{"compound": "rhombohedral AcCuO2", "space_group": "R-3m, No. 166", "method": "ML-r2SCAN, quasi-harmonic to first order", "mean linear thermal expansion coefficient at 300 K from r2SCAN [ppm/°C]": 2.9}
{"compound": "tetragonal Cu5Zn2Si", "space_group": "I4/mmm, No. 139", "method": "ML-r2SCAN, quasi-harmonic to first order", "mean linear thermal expansion coefficient at 300 K from r2SCAN [ppm/°C]": 18.6}
{"compound": "monoclinic CeSrTi3N6", "space_group": "P21/m, No. 11", "method": "ML-r2SCAN, quasi-harmonic to first order", "mean linear thermal expansion coefficient at 300 K from r2SCAN [ppm/°C]": 9.1}
{"compound": "orthorhombic C4H8N2O5", "space_group": "Pnma, No. 62", "method": "ML-r²SCAN", "mean linear CTE at 300 K [ppm/°C]": 22.2}
{"compound": "cubic LiIrO2", "space_group": "P-43m, No. 215", "method": "ML-r2SCAN+U", "mean linear CTE at 300 K [ppm/°C]": 10.3}
{"compound": "orthorhombic La2FeC4", "space_group": "Ibam, No. 72", "method": "ML-r2SCAN, quasi-harmonic to first order", "mean linear thermal expansion coefficient at 300 K from r2SCAN [ppm/°C]": 7.4}
{"compound": "orthorhombic SrMg2Th2O7", "space_group": "Cmcm, No. 63", "method": "ML-r2SCAN, quasi-harmonic to first order", "mean linear thermal expansion coefficient at 300 K from r2SCAN [ppm/°C]": 11.2}
{"compound": "Sr3Cr6Te8Se5", "space_group": "P63/mcm", "method": "ML-r2SCAN, quasi-harmonic to first order", "mean linear thermal expansion coefficient at 300 K from r2SCAN [ppm/°C]": 15.2}
{"compound": "rhombohedral MnHf3N4", "space_group": "R-3m, No. 166", "method": "ML-r2SCAN, quasi-harmonic to first order", "mean linear thermal expansion coefficient at 300 K from r2SCAN [ppm/°C]": 8.1}
{"compound": "HfMn7Fe3B10", "space_group": "P4/mbm", "method": "ML-r2SCAN, quasi-harmonic to first order", "mean linear thermal expansion coefficient at 300 K from r2SCAN [ppm/°C]": 7.4}
{"compound": "triclinic Pd2GeO6", "space_group": "P-1, No. 2", "method": "ML-r2SCAN, quasi-harmonic to first order", "mean linear thermal expansion coefficient at 300 K from r2SCAN [ppm/°C]": 7.2}
{"compound": "orthorhombic MnP2Ge", "space_group": "Cmcm, No. 63", "method": "ML-r2SCAN, quasi-harmonic to first order", "mean linear thermal expansion coefficient at 300 K from r2SCAN [ppm/°C]": 12.0}